These calculated values have been blurred a little, so none is exact

With approximate hybrid DFT (HSE06), we obtain for a defect pair of a carbon interstitial and vanadium replacing silicon in 4H-SiC a donor ionization energy (+1/0) of 1.96 eV.